ML-HSE06 hybrid DFT gives Ba$_8$AuAs$_5$ [I$\bar{4}$, tetragonal] a predicted direct gap E$_g$,dir with spin-orbit coupling included of 1.3 eV.